Estimated by a model fitted to DFT

Sr₄As₂O(001) [I4/mmm] covered by PrMg(100) [Pm3̄m] by surrogate r²SCAN+rVV10 (remark: this method failed a lab check: work of separation) -> interfacial work of separation 0.89 J/m²
La₂O₃(011̄1) [P3̄m1] covered by NiAl(110) [Pm3̄m] by surrogate r²SCAN+rVV10 (remark: this method failed a lab check: work of separation) -> interfacial work of separation 1 J/m²
P63/mmc Cr2AlC(10-10) on Pm-3m YPt3(110) by surrogate r²SCAN+rVV10 -> interfacial work of separation 3.25 J/m²
Al(111) coating on zircon-type HfSiO₄(100) by surrogate r²SCAN+rVV10 (remark: this method failed a lab check: a work of adhesion's change between two substrates) -> interfacial work of separation 0.77 J/m²
VTc(111) [Pm3̄m] covered by LaCu₂(0001) [P6/mmm] by surrogate r²SCAN+rVV10 -> interfacial work of separation 4.42 J/m²
F-43m InP(110) on I-42m Cu2CdSiTe4(110) by surrogate r²SCAN+rVV10 -> interfacial work of separation 0.81 J/m²
Sr(101̄0) [P6₃/mmc] covered by PdGe(101) [Pnma] by surrogate r²SCAN+rVV10 -> interfacial work of separation 2.18 J/m²
Fm-3m ZrC(100) on I41/a CaZnF4(001) by surrogate r²SCAN+rVV10 (remark: this method failed a lab check: work of separation) -> interfacial work of separation 1.3 J/m²
BaSnF₆(112̄0) [R3̄] covered by Au(110) [Fm3̄m] by surrogate r²SCAN+rVV10 (remark: this method failed a lab check: work of separation) -> interfacial work of separation 0.42 J/m²
FeAs₂(001) [Pnnm] covered by Na(111) [Im3̄m] by surrogate r²SCAN+rVV10 (remark: this method failed a lab check: work of separation) -> interfacial work of separation 1.45 J/m²
Ge₂ON₂(100) [Cmc2₁] covered by ZrNi₃(101̄0) [P6₃/mmc] by surrogate r²SCAN+rVV10 (remark: this method failed a lab check: work of separation) -> interfacial work of separation 3.25 J/m²
Pb₂ZrTiO₆(110) [I4mm] [perovskite (100)] covered by SiGe(110) [F4̄3m] by surrogate r²SCAN+rVV10 -> interfacial work of separation 1.14 J/m²
Sb₂Se₃(101) [Pnma] covered by Bi₂O₂Se(103) [I4/mmm] by surrogate r²SCAN+rVV10 -> interfacial work of separation 0.51 J/m²
Au₂O₃(100) [Fdd2] covered by BaTe(100) [Fm3̄m] by surrogate r²SCAN+rVV10 -> interfacial work of separation 1.66 J/m²
TiSe(101̄0) [P6₃/mmc] covered by PtSb(101̄0) [P6₃/mmc] by surrogate r²SCAN+rVV10 -> interfacial work of separation 0.64 J/m²
ScGe₂(010) [Cmcm] covered by PtSi(100) [Pnma] by surrogate r²SCAN+rVV10 -> interfacial work of separation 2.91 J/m²
KMgF₃(100) [Pm3̄m] covered by V₃B₂(110) [P4/mbm] by surrogate r²SCAN+rVV10 (remark: this method failed a lab check: work of separation) -> interfacial work of separation 0.99 J/m²
Pm-3m HoHg(111) on Cmc21 MoP2(111) by surrogate r²SCAN+rVV10 -> interfacial work of separation 2.68 J/m²
Pt₃Ge₂(001) [Pnma] covered by YGa₂(0001) [P6/mmm] by surrogate r²SCAN+rVV10 -> interfacial work of separation 2.78 J/m²
SrCaSi(100) [Pnma] covered by Al₄CO₄(110) [Cmc2₁] by surrogate r²SCAN+rVV10 -> interfacial work of separation 1.68 J/m²
Pm-3m YZn(110) on P42/mnm MoO2(100) by surrogate r²SCAN+rVV10 -> interfacial work of separation 2.97 J/m²
KCl(110) [Fm3̄m] covered by Ni₂Si(001) [Pnma] by surrogate r²SCAN+rVV10 (remark: this method failed a lab check: work of separation) -> interfacial work of separation 0.64 J/m²
Zr(0001) coating on SiC(101̄0) (4H type) by surrogate r²SCAN+rVV10 (remark: this method failed its lab check) -> interfacial work of separation 4.24 J/m²
V₃S(110) [I4̄2m] covered by LaPb₃(100) [Pm3̄m] by surrogate r²SCAN+rVV10 -> interfacial work of separation 1.69 J/m²